Calculated results with some random noise added

bulk hexagonal BN, nearest-neighbor pair of Mg in place of one B atom and Be on the B site | approximate HSE06 (remark: Be_B–Mg_B(0) has rearranged away from the named sites) | E_B (neutral): 2.01 eV
β-Si3N4, B_Si-Si_N pair | approximate HSE06 (remark: B_Si–Si_N(0) can rearrange into a lower defect; B_Si–Si_N can rearrange into a lower defect) | complex binding energy for total charge 0: 2 eV